Estimated by a model fitted to DFT

* tetragonal Si3Ge(112) [diamond structure (110)] with a hexagonal Ti5Si3(10-11) overlayer: ML-r2SCAN+rVV10 (remark: this method failed a lab check: work of separation) work of separation W_sep 3.15 J m⁻²
* Fm-3m Cu(100) on I-42d CuGaS2(103): ML-r2SCAN+rVV10 (remark: this method failed a lab check: work of separation) work of separation W_sep 1.75 J m⁻²
* orthorhombic MgB4(001) with a hexagonal Ti2GaC(0001) overlayer: ML-r2SCAN+rVV10 (remark: this method failed a lab check: work of separation) work of separation W_sep 4.81 J m⁻²
* cubic Ac(111) with a cubic VTc(110) overlayer: ML-r2SCAN+rVV10 work of separation W_sep 3.03 J m⁻²
* TaN(10-11) (P-62m) with a tetragonal Zr3Si(100) overlayer: ML-r2SCAN+rVV10 work of separation W_sep 4.06 J m⁻²
* hexagonal PtSb(10-10) with a hexagonal WC(11-20) overlayer: ML-r2SCAN+rVV10 work of separation W_sep 2.1 J m⁻²
* monoclinic Li3TaO4(001) with a cubic TbAs(100) overlayer: ML-r2SCAN+rVV10 (remark: this method failed a lab check: work of separation) work of separation W_sep 1.24 J m⁻²
* hexagonal NbN(10-12) with a cubic Pb(110) overlayer: ML-r2SCAN+rVV10 work of separation W_sep 2.37 J m⁻²
* trigonal BeF2(10-11) with a cubic Ir(111) overlayer: ML-r2SCAN+rVV10 (remark: this method failed a lab check: work of separation) work of separation W_sep 0.66 J m⁻²
* trigonal TiTe2(0001) with a cubic PtSn2(111) overlayer: ML-r2SCAN+rVV10 work of separation W_sep 0.54 J m⁻²
* N-ended TaN(0001) (tungsten carbide type)–TiAl(101) interface: ML-r2SCAN+rVV10 (remark: this method has passed no lab check, and failed one on pairs that react) work of separation W_sep 5.62 J m⁻²
* rhombohedral Ba2PCl(0001) with a rhombohedral TeO3(01-12) overlayer: ML-r2SCAN+rVV10 work of separation W_sep 1.83 J m⁻²
* cubic ZnGa2O4(110) with a cubic LiH(100) overlayer: ML-r2SCAN+rVV10 work of separation W_sep 0.98 J m⁻²
* orthorhombic BeAl2O4(101) with a monoclinic BiO2(100) overlayer: ML-r2SCAN+rVV10 work of separation W_sep 1.14 J m⁻²
* cubic Rb2Se(110) with a tetragonal TaAs(103) overlayer: ML-r2SCAN+rVV10 (remark: this method failed a lab check: work of separation) work of separation W_sep 0.68 J m⁻²
* Pnnm OsSb2(010) on Fd-3m Ag2MoO4(111): ML-r2SCAN+rVV10 work of separation W_sep 1.36 J m⁻²